| compound | space group | theory | result |
|---|---|---|---|
| Sc4Ni2Ag5Pd5 | Pbam | ML-r2SCAN meta-GGA | ε_2 at 2 eV excluding the intraband (Drude) term 29 |
| Rb4Ru2OCl10 | I4/mmm | ML-r2SCAN+rVV10 | first-moment Debye temperature 344 K |